* Ni (001)/Ti5Si3 (10−10) interface: ML-r2SCAN+rVV10 (remark: this method failed a lab check) work of separation W_sep 4.78 J m-2
* TmScH4 (space group Pbcm), (010) surface: ML-r2SCAN E_vac − EF 2.56 eV
* In16Sn2Ge2RuRh (space group P21/c): ML-r2SCAN estimated VBM–CBM gap 0.00 eV
* Cd2Ga3P3Se2 (space group #36): ML-r2SCAN+rVV10 estimated VBM–CBM gap 1.44 eV
* AuIn2/O-terminated diamond (001) stack: ML-r2SCAN with HSE06 band edges (remark: this method failed a lab check) barrier height ΦBn 3.19 eV
* Zr3Ga6Co2Cu2Si (space group #123): ML-r2SCAN estimated VBM–CBM gap 0.00 eV
* melt-quenched amorphous Ge6Si11As32Te32Se19 (at.%): an ML model of a learned potential density ρ 4.51 g/cm3
* (0001)-oriented BaAuTe surface (space group #194): ML-r2SCAN+rVV10 E_vac − EF 2.19 eV
* (1 1 2)-oriented Ra3Zr2O7 surface (space group #139): ML-r2SCAN+rVV10 valence band maximum below the vacuum level 4.10 eV
* amorphous SiO2/HfO2 with an oxide layer of 50% U and 50% Ti: ML-r2SCAN (remark: a learned potential made the glass; this method failed a lab check; the HfO2 is largely crystalline) ΔVT -0.217 V
* ZnSSe (93.75% Se)/AlGaAs (68.75% Al) heterostructure, (001) orientation, at the in-plane lattice constant of GaAs: ML-HSE06+SOC (remark: this method failed a lab check) valence-band edge of ZnS0.0625Se0.9375 above that of Al0.6875Ga0.3125As -0.62 eV
* AgHfSe2F (space group #11): ML-r2SCAN+rVV10 mh* 0.61 m_0
* Cd2Si2As3P (space group #5), Vac_{Si}: ML-r2SCAN with HSE06 band edges (remark: further charges may be stable) charge-state transition level (0/+) referenced to the VBM 0.46 eV
* Lu3SnRh7 (space group #63), Vac_{Lu} migration, ion charge: 3, path: the easiest: ML-r2SCAN on a learned potential's paths barrier height for migration 1.70 eV
* HgZnS (56.25% Hg)/AlAs heterostructure, (001) orientation, at the in-plane lattice constant of AlAs: ML-HSE06+SOC (remark: this method failed a lab check) valence-band edge of Hg0.5625Zn0.4375S above that of AlAs -0.49 eV
* Sn12TeS7Br7F (space group #166), absolute temperature 300 K: ML-r2SCAN+rVV10 κ_lat without phonon-isotope scattering 0.66 W/m·K
* cubic La2O3 (110)/hexagonal InGaO3 (10-12) junction: ML-r2SCAN+rVV10 (remark: this method failed a lab check) work of separation W_sep 1.63 J m-2
* (0 0 1)-oriented Ca2Rh5Ge4 surface (space group #139): ML-r2SCAN E_vac − EF 2.64 eV
* (0 0 1)-oriented BaWOF4 surface (space group #57), from the bulk band edges: ML-r2SCAN+U valence band maximum below the vacuum level 5.02 eV
* (10-10)-oriented ordered Sc0.25In0.75N surface (space group #186): ML-r2SCAN valence band maximum below the vacuum level 5.07 eV
* LaFeMo2O8 (space group #33): ML-r2SCAN+U effective mass of electrons 6.2 m_0
* tetragonal YPO4 (100)/hexagonal MoS2 (0001) heterointerface: ML-r2SCAN+rVV10 with HSE06 band edges valence-band edge of YPO4 above that of MoS2 -2.99 eV
* melt-quenched amorphous HfO2–Sc2O3 (88.9 mol% HfO2, 11.1 mol% Sc2O3): ML-r2SCAN (remark: a learned potential made the glass) total dielectric constant (electronic + ionic) 19.5
* N dissolved in Pd at 450 K: ML-r2SCAN grain boundary segregation free energy -0.41 eV
* trigonal SrZn2P2 (10-11)/hexagonal BaAgP (10-10) heterointerface: ML-r2SCAN+rVV10 with HSE06 band edges valence-band edge of SrZn2P2 above that of BaAgP -0.42 eV
* InGaAs (62.5% In)/InAlAs (56.25% In) heterostructure, (001) orientation, at the in-plane lattice constant of In0.625Al0.375P: ML-HSE06+SOC (remark: this method failed a lab check) valence-band edge of In0.625Ga0.375As above that of In0.5625Al0.4375As 0.26 eV
* orthorhombic PbBi2S4 (100)/tetragonal Ga2AsP (100) [zincblende (110)] heterointerface: ML-r2SCAN+rVV10 with HSE06 band edges valence-band edge of PbBi2S4 above that of Ga2AsP -0.87 eV
* Hg2GeO4 (space group #70), F_{O}: ML-HSE06 (remark: further charges may be stable) charge-state transition level (0/+) referenced to the VBM 2.31 eV
* Mg12ZrZn3As2S21 (space group #7): ML-r2SCAN r2SCAN electronic dielectric constant 5.29
* NbRh3/InAs (110) stack: ML-r2SCAN interfacial energy σ 0.84 J m-2
* CuAu (101)/LiF (001) interface: ML-r2SCAN+rVV10 (remark: this method failed a lab check) work of separation W_sep 0.38 J m-2
* TiPdGe/Ge (001) stack: ML-r2SCAN with HSE06 band edges (remark: this method failed a lab check) barrier height ΦBn 0.56 eV